We used a machine-learned model to estimate what the named method would give for every value below; these are not calculations or measurements. Some random noise has been added.

The value we adopt for the estimated r2SCAN+rVV10 impurity-modified work of separation of the Sb(0001)-on-orthorhombic perovskite-structured LaGaO3(120) interface carrying S impurities at 5.4e14 cm⁻² (remark: this method failed a lab check: a work of adhesion's change between two substrates) is 0.5 J/m^2.
In the case of Al-terminated 211 MAX-structured Ti2AlN(0001) coated with Cd(0001), with P at an areal density of 7.5 nm^-2 at the boundary (remark: not checked against measurements), the relaxed work of separation (cost per unit area of detaching the film, with the impurity on the more favourable face) from estimated DFT (r2SCAN) is about 0.53 J/m^2.
Our estimated DFT (r2SCAN) estimate of the relaxed work of separation (impurity left on the energetically preferred surface) for the Mo(110)/Co-terminated FeSi-structured CoSi(111) junction incorporating an amount of Cl equivalent to 0.57 ML (remark: not checked against measurements) is about 0.29 J/m^2.
Note on Ni(001) on delafossite-structured PtCoO2(01-12) with a sheet density of 5.8e14 Zr atoms per cm² trapped beneath the film (remark: this method has passed no lab check, and failed one on pairs that react): work of separation after relaxation with estimated r2SCAN+rVV10 is 3.4 J/m^2.
Evaluating the work of separation for the TiN(001)/WC-terminated ζ-Fe2N-structured W2C(110) interface with Cl at a coverage of 1/2 ML (remark: not checked against measurements) with estimated DFT (r2SCAN) gives 1.29 J/m^2.
At the estimated DFT (r2SCAN) level, the relaxed work of separation (impurity left on the energetically preferred surface) for the Ce(111)-on-TiSi2(111) (C54 type) interface carrying N at 0.86 monolayer coverage (remark: not checked against measurements) is 1.0 J/m^2.
For TiN(001) in contact with Ti-terminated aluminium diboride-structured TiB2(0001) across an interface containing 2.1e14 atoms/cm² of H (remark: not checked against measurements), the relaxed interfacial work of separation expected from estimated DFT (r2SCAN) is about 2.33 J/m^2.
Estimated DFT (r2SCAN) puts the relaxed separation work for Ni(111) bonded to Si3N4(0001) (α-silicon nitride type) with 7.7 atoms of H per square nanometre in between (remark: not checked against measurements) at about 1.35 J/m^2.
Property: impurity-modified work of separation; system: NiAl(110) in contact with rutile-structured MgF2(100) across an interface containing 0.29 ML of S (remark: not checked against measurements); estimated DFT (r2SCAN) value: 0.1 J/m^2.
Estimated r2SCAN+rVV10 puts the work of separation (relaxed, with the impurity staying on whichever surface gives the lower energy) for Ag(111) in contact with Ti-terminated 211 MAX-structured Ti2SC(0001) across an interface containing 0.56 ML of Mg (remark: this method has passed no lab check, and failed one on pairs that react) at 2.3 J/m^2.
Entry for Nb(110) on scheelite-structured LiYF4(101) with B impurities at 4.4e14 cm⁻² trapped beneath the film (remark: not checked against measurements): estimated DFT (r2SCAN) relaxed work of separation (impurity left on the energetically preferred surface) = 0.60 J/m^2.
Note on Cu(111) on TaN-terminated TaN(11-21) (ε-TaN type) with a sheet density of 5.7e14 O atoms per cm² where the two meet (remark: this method has passed no lab check, and failed one on pairs that react): relaxed adhesion energy (work per area to split the interface, minimized over which surface keeps the impurity) with estimated r2SCAN+rVV10 is about 1.6 J/m^2.
Within estimated DFT (r2SCAN), the interfacial work of separation (both surfaces relaxed, impurity retained by the one that binds it more strongly) for rock salt-structured HfC(001) covered first with 9.3 atoms/nm² of C and then with Y(0001) (remark: not checked against measurements) comes to 1.53 J/m^2.
In estimated r2SCAN+rVV10, the separation energy per unit area (after relaxation, impurity kept on the side that minimizes the energy) associated with baryte-structured BaSO4(100) coated with Ru(0001), with 2/3 ML of F at the boundary (remark: this method failed a lab check: a work of adhesion's change between two substrates) is 0.9 J/m^2.
For a system consisting of Nb(110) deposited over Cr at an areal density of 6.6 nm^-2 on anti-CdI2-structured Ta2C(0001) (remark: this method has passed no lab check, and failed one on pairs that react), the estimated r2SCAN+rVV10 relaxed adhesion energy (work per area to split the interface, minimized over which surface keeps the impurity) is about 4.4 J/m^2.
Next is Co(0001)/delafossite-structured PdCoO2(01-12) with 0.38 ML of F between film and substrate (remark: not checked against measurements), where estimated DFT (r2SCAN) puts the interfacial work of separation at about 0.5 J/m^2.
For reference, the estimated r2SCAN+rVV10 relaxed interfacial work of separation for a film of Al(001) on Ti-terminated aluminium diboride-structured TiB2(0001) with 10.5 atoms of Cl per square nanometre at the interface (remark: this method has passed no lab check, and failed one on pairs that react) is 0.5 J/m^2.
We report the estimated DFT (r2SCAN) relaxed interfacial work of separation for a layer of Rh(001) on a substrate of fluorite-structured CaF2(111) with 0.40 ML of C sandwiched between them (remark: not checked against measurements) as 0.0 J/m^2.
